Properties predicted by machine learning for real and hypothetical materials

Calculations on Si0.71875Ge0.28125/Si0.84375Ge0.125Sn0.03125, pseudomorphic on GaAs(001) with ML-HSE06 + spin-orbit coupling (remark: this method failed a lab check) yield a barrier height for electrons going from Si0.71875Ge0.28125 to Si0.84375Ge0.125Sn0.03125 of -0.05 eV. Calculations on 1L-GaTe contacted by CoSi2 (111) with ML-r²SCAN+rVV10 yield an unrelaxed work of separation W_sep of 0.33 J m-2. Calculations on FSSc [Pnma, No. 62] with ML-HSE06 yield an electronic contribution to the dielectric constant of 4.54. With ML-r²SCAN+rVV10, we obtain for Fm-3m CaF2(110) on R32 Ni3S2(21-31) (remark: this method failed a lab check) a work of separation (WoS) of 0.56 J m-2. With ML-r²SCAN+rVV10 with HSE06 band edges, we obtain for MgNb2O6 (100) (Pbcn) covered by SnNb2O6 (100) (C2/c) a barrier height for holes going from SnNb2O6 to MgNb2O6 of 2.42 eV. Calculations on Al4Re4Th [P-62m, No. 189] with ML-r²SCAN, quasi-harmonic to first order yield a r2SCAN-calculated average linear thermal expansivity at T = 300 K of 6.6 10⁻⁶/K. Calculations on a-Zr0.75Bi0.25O1.875 with ML-r2SCAN (remark: a learned potential made the glass) yield an εs of 25.4. Calculations on BaF6MnSr [P312, No. 149] with ML-HSE06 yield an electronic contribution to the dielectric constant of 2.07. With ML-r²SCAN+rVV10, we obtain for AuBa8N2 [C2/m, No. 12] a modulus of rigidity of 4.30 GPa. With ML-r2SCAN, we obtain for Fe5Mo3 (111) [Cmmm, No. 65] a WF of 4.26 eV. Calculations on 3C-SiC (110) covered by YPb2 with ML-r2SCAN yield a specific interfacial energy of 1.84 J m-2. With ML-r2SCAN, we obtain for a W3Cu/a-SiO2 gate stack (remark: a learned potential made the glass; this method failed a lab check) an effective work function of 4.10 eV. Calculations on TlBiS2 (01-12) (R-3m) covered by MgI2 (0001) (P-3m1) with ML-r²SCAN+rVV10 with HSE06 band edges yield a barrier height for holes going from MgI2 to TlBiS2 of -1.79 eV. Calculations on amorphous Si59Zr41 oxide with ML-r²SCAN+rVV10 (remark: a learned potential made the glass) yield a gravimetric density of 3.43 g cm⁻³. With ML-r²SCAN+rVV10, we obtain for Ama2 Sr2SnS4(100) on R-3m CdCN2(11-20) (remark: this method failed a lab check) a work of separation (WoS) of 0.64 J m-2. Calculations on BaZn3O4 [P21/m] with ML-r²SCAN+rVV10 yield a bulk modulus B of 99 GPa. Calculations on ZnS (001) covered by WSi2 with ML-r2SCAN yield a specific interfacial energy of 2.04 J m-2. With ML-r2SCAN, we obtain for Cu6Pd5Zn [Immm, No. 71] an E_f of -0.19 eV atom⁻¹. With ML-HSE06, we obtain for BaMn2O6Sr [Pm-3m, No. 221] an estimated band gap of 1.52 eV. With ML-r2SCAN, we obtain for FrGdO2 (10-11) [P63/mmc, No. 194] (from the bulk band edges) an E_vac − E_VBM of 3.12 eV. With ML-r²SCAN+rVV10, we obtain for Ce4O4Sb3 [Amm2, No. 38] a modulus of rigidity of 35.2 GPa. Calculations on Ba vacancy in Ba3Tm2O5Cl2 [I4/mmm] (in the growth that favours it most) with ML-r²SCAN with HSE06 band edges (remark: further charges may be stable) yield a defect formation enthalpy with the Fermi energy at midgap of 0.04 eV. Calculations on In0.5625Ga0.4375As/In0.3125Al0.6875As on InP(001) with ML-HSE06 + spin-orbit coupling (remark: this method failed a lab check) yield a barrier height for holes going from In0.5625Ga0.4375As to In0.3125Al0.6875As of 0.30 eV. With ML-r2SCAN, we obtain for ZnO (0001) covered by Mo2N a specific interfacial energy of 0.21 J m-2.